According to ML-r2SCAN, Pt₁₂Mo₂CrZn (No. 123) has a shear modulus of 102 GPa.